# Values estimated by a neural network for possibly hypothetical materials (not calculations)

We ran an ML model of the study of adsorption in HSE06+D4 (starting from r2SCAN's structures) on Zn2Cu3B3Pd(100) (P2/m) and found that its S adsorption energy (HSE06+D4) is -1.26 eV.

When LaCu2F6(001) (C2/m) is calculated with ML-r2SCAN+rVV10, the work function φ is 5.20 eV.

When the ML TiS3/Ru(11-20) interface is calculated with ML-r2SCAN+rVV10 with HSE06 band edges (remark: this method failed a lab check), the n-type Schottky barrier height is 0.07 eV.

We ran ML-r2SCAN on a Mg2Au/ZnS(110) stack and found that its γ_int is -0.11 J/m².